Estimated by a model fitted to DFT

ML-estimated r²SCAN+rVV10 run on cubic CuI(110)/ZnAl2O4(110) finished: work of separation per unit area = 0.73 J/m^2
ML-estimated r²SCAN+rVV10 run on YGe(111)/RuO2(101) finished: work of separation per unit area = 3.03 J/m^2
ML-estimated r²SCAN+rVV10 run on SrSn2As2(0001)/AgInSe2(101) (remark: this method failed a lab check: work of separation) finished: work of separation per unit area = 0.39 J/m^2
ML-estimated r²SCAN+rVV10 run on P4132 Mo3Al2C(100) on Pm-3m TiRe(100) finished: work of separation per unit area = 6.83 J/m^2
ML-estimated r²SCAN+rVV10 run on W5Si3(110)/LaPd3(110) finished: work of separation per unit area = 3.59 J/m^2
ML-estimated r²SCAN+rVV10 run on Ho(10-10)/SrHg(110) finished: work of separation per unit area = 1.71 J/m^2
ML-estimated r²SCAN+rVV10 run on R-3m KTbS2(10-14) on P4/nmm LaCuOSe(100) finished: work of separation per unit area = 1.03 J/m^2
ML-estimated r²SCAN+rVV10 run on Fm-3m Al(100) on Pm-3m KMgF3(100) (remark: this method failed a lab check: work of separation) finished: work of separation per unit area = 0.35 J/m^2
ML-estimated r²SCAN+rVV10 run on Ru2Si(001)/Sr3SnO(100) finished: work of separation per unit area = 2.26 J/m^2
ML-estimated r²SCAN+rVV10 run on NbIr3(100)/FePd(101) finished: work of separation per unit area = 4.46 J/m^2
ML-estimated r²SCAN+rVV10 run on P21/c MoO2(010) on Pm-3n V3Si(100) finished: work of separation per unit area = 3.08 J/m^2
ML-estimated r²SCAN+rVV10 run on V2MoO8(010)/SnTe(110) finished: work of separation per unit area = 0.96 J/m^2
ML-estimated r²SCAN+rVV10 run on Pnma Sr2Ge(100) on Pca21 HfO2(100) finished: work of separation per unit area = 0.9 J/m^2
ML-estimated r²SCAN+rVV10 run on Ag2F(10-10)/Ni2Si(001) finished: work of separation per unit area = 2.16 J/m^2
ML-estimated r²SCAN+rVV10 run on LaCd(111)/ZrIr3(100) finished: work of separation per unit area = 3.9 J/m^2
ML-estimated r²SCAN+rVV10 run on Ru(0001)/NiSb(10-10) finished: work of separation per unit area = 2.45 J/m^2
ML-estimated r²SCAN+rVV10 run on Cs2SnCl6(110)/Na2Te(110) finished: work of separation per unit area = 0.26 J/m^2
ML-estimated r²SCAN+rVV10 run on V(111)/YPt2(111) finished: work of separation per unit area = 4.39 J/m^2
ML-estimated r²SCAN+rVV10 run on I4/mcm W5Si3(101) on R-3c GaF3(01-12) (remark: this method failed a lab check: work of separation) finished: work of separation per unit area = 1.25 J/m^2
ML-estimated r²SCAN+rVV10 run on PtIn2(111)/β-W(111) finished: work of separation per unit area = 3.37 J/m^2
ML-estimated r²SCAN+rVV10 run on ZrSi2(010)/AlN(11-20) (remark: this method failed a lab check: work of separation) finished: work of separation per unit area = 3.25 J/m^2
ML-estimated r²SCAN+rVV10 run on SrSn2As2(0001)/YGa2(0001) finished: work of separation per unit area = 1.71 J/m^2
ML-estimated r²SCAN+rVV10 run on CrO2(110)/NiGe(101) finished: work of separation per unit area = 1.76 J/m^2
ML-estimated r²SCAN+rVV10 run on NbTe2(10-1)/HfN(100) finished: work of separation per unit area = 1.05 J/m^2